Machine-learning estimates, not calculations

{"formula": "tetragonal tungsten disilicide (001)/cubic tantalum carbide (100) junction", "xc": "ML-estimated r2SCAN+rVV10", "ideal work of separation [J m⁻²]": 3.75}
{"formula": "hexagonal ThIr5 (11-21)/hexagonal yttrium diboride (10-11) junction", "xc": "ML-estimated r2SCAN+rVV10", "ideal work of separation [J m⁻²]": 4.25}
{"formula": "Fd-3m YNi2(111) on Pm-3m AuZn(111)", "xc": "ML-estimated r2SCAN+rVV10", "ideal work of separation [J m⁻²]": 3.37}
{"formula": "cubic rubidium selenide (111)/silica (101) [I-42d] junction", "xc": "ML-estimated r2SCAN+rVV10", "ideal work of separation [J m⁻²]": 0.8}
{"formula": "orthorhombic indium phosphate (011)/rhombohedral gallium oxide (01-12) junction", "xc": "ML-estimated r2SCAN+rVV10", "ideal work of separation [J m⁻²]": 1.32}
{"formula": "indium (101) coating on C-terminated Ti3AlC (001)", "xc": "ML-estimated r2SCAN+rVV10", "remark": "this method has passed no lab check, and failed one on pairs that react", "ideal work of separation [J m⁻²]": 2.07}
{"formula": "cubic rhodium (100)/orthorhombic ruthenium diboride (001) junction", "xc": "ML-estimated r2SCAN+rVV10", "ideal work of separation [J m⁻²]": 4.36}
{"formula": "P63/mmc Os(0001) on P63mc BeO(0001)B", "xc": "ML-estimated r2SCAN+rVV10", "remark": "this method failed a lab check: work of separation", "ideal work of separation [J m⁻²]": 1.77}